The ML-estimated direct band gap of Hg0.949Ba2Cu0.9Ni0.1O4.02 takes the value 2.11 eV.